Rough figures, taken from calculations and perturbed at random

HfSiO4 (space group I41/amd), Pt migration by the interstitial mechanism, zircon-type, charge +2; approximate r2SCAN meta-GGA; migration barrier (along [0 0 1]): 1.1 eV
hexagonal BN, C_N-V_B complex; approximate HSE06 hybrid DFT (remark: C_N–v_B(0) can rearrange into a lower defect; C_N–v_B can rearrange into a lower defect; v_B can rearrange into a lower defect); binding energy (positive if they attract) (between neutral defects): 2.05 eV